Machine-learning estimates, not calculations

According to ML-predicted HSE, interstitial nitrogen diffusion in zinc-blende BAs (triply positive) has a migration barrier of 1.79 eV.
According to ML-r²SCAN, interstitial iron diffusion in AlN (triply positive) has a migration barrier of 2.1 eV.
According to ML-predicted HSE, the complex formed by a zirconium substitutional on gallium and an arsenic vacancy in GaAs (remark: shallow levels aren't counted) has a (+2/0) level relative to the valence band maximum of 0.43 eV.
According to ML-predicted HSE, the complex formed by a carbon substitutional on nitrogen and a fluorine interstitial defect in GaN has a complex binding energy (positive means attraction) for Fermi level at the valence band maximum of 3.24 eV.